Estimates, from a fitted model

Each compound, then its ML-estimated atomic volume [Å³]
P63mc Cu4I6O is 28.4
Al13Rh7 is 14.53
AsTm3 is 25.9
Br5MnTl3 is 32.0
B6Ba2O15Pb4 is 13.98
AlH2K is 18.71
F4LaNd is 16.78
NbPS3Se is 23.1